Estimates for ideal, clean interfaces

When Ta3B2 (100) [P4/mbm] on a La2O2S (01-11) [P-3m1] substrate is calculated with ML-predicted r²SCAN+rVV10 (remark: this method failed a lab check: work of separation), the separation work is 1.58 J m-2.

We ran ML-predicted r²SCAN+rVV10 on R-3c Zr3O(10-11) on Pm-3m Pd3Sn(100) and found that its separation work is 4.12 J m-2.

When Zr9S2 (001) [I4_1/amd] on a SrIn2O4 (001) [Pnma] substrate is calculated with ML-predicted r²SCAN+rVV10 (remark: this method failed a lab check: work of separation), the separation work is 3.05 J m-2.

We ran ML-predicted r²SCAN+rVV10 on ThN (111) [Fm-3m] on an InSiTe3 (0001) [P-31m] substrate (remark: this method failed a lab check: work of separation) and found that its separation work is 1.54 J m-2.

When NbIr (101) [P4/mmm] on a SiO2 (10-10) [P3_221] substrate is calculated with ML-predicted r²SCAN+rVV10 (remark: this method failed a lab check: work of separation), the separation work is 2.78 J m-2.

We ran ML-predicted r²SCAN+rVV10 on NaInS2 (10-14) [R-3m] on an YScO3 (001) [Pnma] substrate and found that its separation work is 0.93 J m-2.

We ran ML-predicted r²SCAN+rVV10 on a Ga (010) coating on KBr (001) (rock salt type) (remark: this method failed a lab check: a work of adhesion's change between two substrates) and found that its ideal work of separation (W_sep) is 0.33 J m-2.

We ran ML-predicted r²SCAN+rVV10 on La(001) on GaPO4(01−12) (berlinite structure) (remark: this method failed a lab check: a work of adhesion's change between two substrates) and found that its ideal work of separation (W_sep) is 2.24 J m-2.

When LaMg (110) [Pm-3m] on a Ni2In3 (10-10) [P-3m1] substrate is calculated with ML-predicted r²SCAN+rVV10, the separation work is 2.37 J m-2.

When LaYO3 (110) [Pnma] on an Ag2SeO4 (001) [Fddd] substrate is calculated with ML-predicted r²SCAN+rVV10, the separation work is 1.32 J m-2.

We ran ML-predicted r²SCAN+rVV10 on P6/mmm LaGa2(0001) on Fd-3m LaNi2(111) and found that its separation work is 2.29 J m-2.

We ran ML-predicted r²SCAN+rVV10 on HoTl (111) [Pm-3m] on a Ta3B2 (111) [P4/mbm] substrate and found that its separation work is 3.35 J m-2.

We ran ML-predicted r²SCAN+rVV10 on YIr2 (100) [Fd-3m] on a CaHBr (001) [P4/nmm] substrate (remark: this method failed a lab check: work of separation) and found that its separation work is 0.5 J m-2.

We ran ML-predicted r²SCAN+rVV10 on LaZn5 (10-10) [P6/mmm] on a Nb (110) [Im-3m] substrate and found that its separation work is 3.08 J m-2.